Estimates from a network trained on simulations (not simulated directly)

[ML-r2SCAN meta-GGA] Ho₃CuMoS₇ [P6₃]: effective mass of electrons = 1.64 m0
[ML-r2SCAN meta-GGA] strontium sulfate [Cmc2₁]: effective mass of electrons = 0.54 m0